an ML model of a dielectric-dependent hybrid with spin–orbit coupling gives the PbZrO3/LaScO3 heterojunction (substrate: Ba0.5Pb0.5TiO3(001)) (remark: this method failed a lab check) a conduction band offset ΔEc (positive if lower in PbZrO3) of 2.18 eV.
an ML model of a dielectric-dependent hybrid with spin–orbit coupling predicts that the PbTiO3/Sr0.5Ca0.5HfO3 heterojunction (substrate: La0.5Y0.5Sc0.5Lu0.5O3(001)) (remark: this method failed a lab check) has a conduction band offset ΔEc (positive if lower in PbTiO3) of 2.67 eV.
an ML model of a dielectric-dependent hybrid with spin–orbit coupling predicts that the YScO3/CaHf0.5Sn0.5O3 heterojunction (substrate: SrTiO3(001)) (remark: this method failed a lab check) has a conduction band offset ΔEc (positive if lower in YScO3) of -0.54 eV.
an ML model of a dielectric-dependent hybrid with spin–orbit coupling gives the PbTiO3/BiInO3 heterojunction (substrate: YAl0.5Sc0.5O3(001)) (remark: this method failed a lab check) a conduction band offset ΔEc (positive if lower in PbTiO3) of 1.02 eV.